Properties predicted by machine learning for possibly hypothetical materials (not calculations):

| formula | space group | system | functional | result |
|---|---|---|---|---|
| tetragonal La₆Sc₈SiSn₃ | P4₂/mcm, tetragonal | - | ML-DFT (r2SCAN) | DOS at EF 0.79 per eV per atom |
| orthorhombic bismuth indate | Pbam, orthorhombic | at 300 K | ML-DFT (r2SCAN) | ω at 50% κph accumulation 44.0 cm^-1 |